Surrogate-model predictions

At the estimated r²SCAN+rVV10 level, Re (0001) (P63/mmc) on TiSi (001) (Pnma) shows a work of separation of 4.23 J m⁻². According to estimated r²SCAN+rVV10, W (110) (Im-3m) on Ag (111) (Fm-3m) has a work of separation of 3.34 J m⁻². According to estimated r²SCAN+rVV10, Pd16S7 (110) (I-43m) on MoP (10-11) (P-6m2) has a work of separation of 3.11 J m⁻². At the estimated r²SCAN+rVV10 level, Nb3Al2C (100) (P4132) on BP (110) (F-43m) (remark: this method failed a lab check: work of separation) shows a work of separation of 2.65 J m⁻². At the estimated r²SCAN+rVV10 level, Fm-3m Cu(111) on Pnnm CaCl2(100) (remark: this method failed a lab check: work of separation) shows a work of separation of 0.41 J m⁻². According to estimated r²SCAN+rVV10, Ti3O (10-10) (P-31c) on Tb (10-11) (P63/mmc) has a work of separation of 3.02 J m⁻². At the estimated r²SCAN+rVV10 level, InGaAs2 (001) (P-4m2) [zincblende (100)] on BaTiO3 (100) (P4mm) shows a work of separation of 1.27 J m⁻². At the estimated r²SCAN+rVV10 level, Ti5Si3 (10-11) (P63/mcm) on RbLuSe2 (0001) (R-3m) (remark: this method failed a lab check: work of separation) shows a work of separation of 0.45 J m⁻². At the estimated r²SCAN+rVV10 level, P-421c Pd4S(100) on P63/mmc K3P(10-10) (remark: this method failed a lab check: work of separation) shows a work of separation of 1.52 J m⁻². According to estimated r²SCAN+rVV10, TiW (100) (Fd-3m) [bcc (100)] on PtS2 (0001) (P-3m1) (remark: this method failed a lab check: work of separation) has a work of separation of 3.74 J m⁻². According to estimated r²SCAN+rVV10, Si3N4 (10-10) (P31c) on ThO2 (110) (Fm-3m) has a work of separation of 2.24 J m⁻². At the estimated r²SCAN+rVV10 level, Pm-3m Ti3AlC(111) on P63/mcm Nb5N6(0001) shows a work of separation of 2.43 J m⁻². At the estimated r²SCAN+rVV10 level, LaRu2 (111) (Fd-3m) on BaPdS2 (110) (Cmcm) (remark: this method failed a lab check: work of separation) shows a work of separation of 1.75 J m⁻². According to estimated r²SCAN+rVV10, the Sn (100)–CuAl2-type Ta2Si (112) interface (remark: this method has passed no lab check, and failed one on pairs that react) has a work of separation of 2.37 J m⁻². At the estimated r²SCAN+rVV10 level, Au (100) (Fm-3m) on ZrTe (10-11) (P-6m2) shows a work of separation of 2.44 J m⁻². At the estimated r²SCAN+rVV10 level, P63/mmc Hf(0001) on P213 PtAl(111) shows a work of separation of 4.46 J m⁻².